Note: every value here is a machine-learned estimate of the named method's result; none was calculated or measured. Some random noise has been added.

The ML-estimated r2SCAN meta-GGA data give the work of separation after relaxation for a layer of Ag(001) on a substrate of V-ended cubic perovskite-type SrVO3(001) with 6.9e14 Cr atoms per square centimetre sandwiched between them (remark: not checked against measurements) as 1.4 J m⁻².
System: N-ended antiperovskite-type Ti3AlN(001) coated with Pb(001), with Cl impurities at 4.5e14 cm⁻² at the boundary (remark: this method has passed no lab check, and failed one on pairs that react); functional: ML-estimated r2SCAN+rVV10; work of separation after relaxation: 0.41 J m⁻².
ML-estimated HSE06 hybrid DFT | the nearest-neighbour configuration of an adsorbed Hf atom and one Cl atom in place of a host S atom in 1L-MoS2 | defect binding energy (pair and separate parts all uncharged, positive means bound) | 2.81 eV
In ML-estimated r2SCAN meta-GGA, the relaxed work of separation associated with Pd(111) on rutile-type RuO2(100) with B at a coverage of 0.60 ML where the two meet (remark: not checked against measurements) is 2.5 J m⁻².
Density functional theory with ML-estimated HSE06 hybrid DFT puts the association energy (positive if bound) for neutral pair from neutral constituents for As on Si's site next to Mn on Si's site in diamond cubic Si (Fd-3m) at 1.53 eV.
We consider La(111) deposited over an amount of S equivalent to 0.75 ML on CrB-type VB(101) (remark: this method has passed no lab check, and failed one on pairs that react), for which the ML-estimated r2SCAN+rVV10 relaxed work of adhesion is 2.0 J m⁻².
For the minimum segregation energy (interface minus semiconductor interior, at the most favourable site) for the Pd interstitial at the interface that Si(110) forms with PdGa (remark: an idealized interface), the ML-estimated r2SCAN meta-GGA value is about -1.76 eV.
